Tm4Zn3Ga (Pmm2) by ML-r2SCAN meta-GGA => rigidity modulus 38.3 GPa
glassy Si$_{22.6}$B$_{13.8}$O$_{59.2}$N$_{4.5}$ by ML-r2SCAN meta-GGA (remark: a learned potential made the glass) => low-frequency dielectric constant 3.79
Nb$_3$SiH$_6$I$_6$ (Pmn2$_1$, no. 31), (110) surface plane by ML-r2SCAN meta-GGA => work function Φ 4.46 eV
InSnSiN3 (Pm) by ML-r2SCAN meta-GGA (remark: without LO-TO splitting) => ω$_{max}$(Γ) 908 cm⁻¹
Ta2PoBi2As2 (P63/mmc) by ML-r2SCAN meta-GGA => α$_V$/3 at 300 K 10.0 10⁻⁶/K
Nd$_3$K$_3$Te$_2$O$_{12}$ (Ia$\bar{3}$d, no. 230), (110) surface plane by ML-r2SCAN meta-GGA => surface energy 1.18 J/m2
Fm$\bar{3}$m SrF$_2$(110) on top of I$\bar{4}$ ZnIn$_2$Te$_4$(100), coincidence cell 2 by ML-r2SCAN+rVV10 with HSE06 band edges => ΔE$_v$ (film relative to the substrate) -2.89 eV
interface of In$_{0.25}$Al$_{0.75}$As with In$_{0.1875}$Al$_{0.8125}$As$_{0.6875}$Sb$_{0.3125}$, coherently strained to (001)-oriented InP by ML-HSE06+SOC (remark: this method failed a lab check) => ΔE$_v$ (first layer relative to the second layer) -0.28 eV
Sr$_4$Si$_3$IrO$_{12}$ (P4/m, no. 83) by ML-r2SCAN+U (remark: without LO-TO splitting) => ω$_{max}$(Γ) 1037 cm⁻¹
amorphous Si51Mg35Al14 oxide by ML-r2SCAN meta-GGA (remark: a learned potential made the glass) => energy of formation per atom -2.95 eV/atom
Be$_7$Ni$_2$Ti$_3$ (R$\bar{3}$m, no. 166) by ML-r2SCAN meta-GGA => estimated energy gap 0.00 eV
ScZnFeO$_3$ (R3m, no. 160) by ML-HSE06 hybrid DFT => estimated energy gap 1.44 eV